huntite (CaMg3(CO3)4), T = 300 K by ML-r²SCAN → polycrystalline lattice thermal conductivity (100 nm grain size) 3.4 W/(m·K)
SrHf3RuCl12F6 in P3m1, T = 300 K by ML-r²SCAN → polycrystalline lattice thermal conductivity (100 nm grain size) 0.6 W/(m·K)
Ca2Hf7O16 in R-3, T = 300 K by ML-r²SCAN → polycrystalline lattice thermal conductivity (100 nm grain size) 3.1 W/(m·K)
AgSrV2O7 in C2, at 300 K by ML-r²SCAN+U → polycrystalline lattice thermal conductivity (100 nm grain size) 1.3 W/(m·K)